tetragonal K2PdCl4(100) with a hexagonal Ru(10-10) overlayer by ML-r2SCAN+rVV10 with HSE06 band edges (remark: this method failed a lab check) => n-type Schottky barrier height 0.6 eV
cubic SrO(100) with a hexagonal C(0001) overlayer by ML-r2SCAN+rVV10 with HSE06 band edges (remark: this method failed a lab check) => n-type Schottky barrier height 4.0 eV
rhombohedral NaYS2(10-14) with a CsCl-type PrHg(100) overlayer by ML-r2SCAN+rVV10 with HSE06 band edges (remark: this method failed a lab check; 4f levels left out) => n-type Schottky barrier height 0.2 eV
cubic RbCl(100) with an AlB2-type YSi2(11-20) overlayer by ML-r2SCAN+rVV10 with HSE06 band edges (remark: this method failed a lab check) => n-type Schottky barrier height 1.8 eV
tetragonal Ba2OTe(001) with an orthorhombic NiSi(001) overlayer by ML-r2SCAN+rVV10 with HSE06 band edges (remark: this method failed a lab check) => n-type Schottky barrier height 0.6 eV
Fm-3m Ag(100) on C2/m Lu2Si2O7(010), fit 3 by ML-r2SCAN+rVV10 with HSE06 band edges (remark: this method failed a lab check) => n-type Schottky barrier height 3.3 eV
Fd-3m ZrMo2(110) on Fm-3m Cs2PtCl6(100) by ML-r2SCAN+rVV10 with HSE06 band edges (remark: this method failed a lab check) => n-type Schottky barrier height 1.0 eV
tetragonal Ca2ZnN2(001) with a rhombohedral SrSn2As2(0001) overlayer by ML-r2SCAN+rVV10 with HSE06 band edges (remark: this method failed a lab check) => n-type Schottky barrier height 1.2 eV